formula	theory	remark	total dielectric constant (electronic + ionic)
melt-quenched amorphous Ti0.63Ba0.22La0.15Ox	ML-r2SCAN	a learned potential made the glass	21.2
melt-quenched amorphous Ag0.42Se0.41In0.17	ML-r2SCAN	a learned potential made the glass	20.6
melt-quenched amorphous TiZrOx (Ti:Zr = 73:27)	ML-r2SCAN	a learned potential made the glass	29.4
melt-quenched amorphous Te0.36Si0.32Ca0.32Ox	ML-r2SCAN	a learned potential made the glass	11.2
melt-quenched amorphous silicon zirconium hafnium yttrium oxynitride (Si0.37Zr0.36Hf0.23Y0.04O0.869N0.74)	ML-r2SCAN	a learned potential made the glass	18.2
melt-quenched amorphous Se0.64S0.19Ge0.17	ML-r2SCAN	a learned potential made the glass	6.99
melt-quenched amorphous Si0.74Sr0.26Ox	ML-r2SCAN	a learned potential made the glass	6.50
melt-quenched amorphous Sn0.53B0.37Hf0.1Ox	ML-r2SCAN	a learned potential made the glass	11.4
amorphous Al76Fe24 oxynitride with 11% N	ML-r2SCAN	a learned potential made the glass	10.2
amorphous Fe87Ta13 oxide	ML-r2SCAN	a learned potential made the glass	16.5
melt-quenched amorphous Ga0.4Hf0.31In0.29Ox	ML-r2SCAN	a learned potential made the glass	15.2
amorphous Ta78Ti10W9Bi3 oxide	ML-r2SCAN	a learned potential made the glass	19.5
amorphous Ga74C19La7 oxide	ML-r2SCAN	a learned potential made the glass	11.1
melt-quenched amorphous Zn0.76Ge0.24Ox	ML-r2SCAN	a learned potential made the glass	11.5
amorphous Hf73Si27 oxide	ML-r2SCAN	a learned potential made the glass	13.6
melt-quenched amorphous Si0.63Ni0.19N0.18 (mass density 2.359 g cm⁻³)	ML-r2SCAN	a learned potential made the glass	15.8
melt-quenched amorphous Hf0.5Al0.35Sr0.12Ti0.03Ox	ML-r2SCAN	a learned potential made the glass	14.7
amorphous Sn83Ca10Co7 oxide	ML-r2SCAN	a learned potential made the glass	14.4
amorphous Sn67Si33 oxide	ML-r2SCAN	a learned potential made the glass	10.4
melt-quenched amorphous Si0.53Nb0.36Sc0.11Ox	ML-r2SCAN	a learned potential made the glass	8.8
melt-quenched amorphous Bi0.42Si0.4Hf0.18Ox	ML-r2SCAN	a learned potential made the glass	14.4
melt-quenched amorphous GeHfOx (Ge:Hf = 56:44)	ML-r2SCAN	a learned potential made the glass	11.3
melt-quenched amorphous P0.79Zr0.11Si0.1Ox	ML-r2SCAN	a learned potential made the glass	5.82
melt-quenched amorphous BiGaOx (Bi:Ga = 75:25)	ML-r2SCAN	a learned potential made the glass	22.6